ML-r2SCAN+U gives FMn$_{2}$O$_{3}$ (C2) a plasma frequency of 0.87 eV.
ML-DFT (r2SCAN) gives Cu$_{7}$Sc$_{5}$Zr (Imm2) a plasma frequency of 2.82 eV.